4H-SiC (000-1) covered by PtCoO2
functional: ML-r2SCAN meta-GGA
interface energy: -3.69 J/m²

WIr3 on AlGaSb2(001)
functional: ML-r2SCAN meta-GGA
interface energy: 0.82 J/m²